ML estimates for materials that may not exist (not simulated directly)

When Al0.58Si0.42O0.91N0.53 glass is calculated with an ML model of a learned potential, the ρ_mass is 2.85 g/cc.

We ran an ML model of a learned potential on amorphous Si72Y17Ta11 oxide and found that its ρ_mass is 3.24 g/cc.

We ran an ML model of a learned potential on Ge42Si27Sb6S25 glass (at.%) and found that its ρ_mass is 3.79 g/cc.

We ran an ML model of a learned potential on SiO2–MgO–Y2O3 glass (57.1 mol% SiO2, 28.6 mol% MgO, 14.3 mol% Y2O3) and found that its ρ_mass is 3.29 g/cc.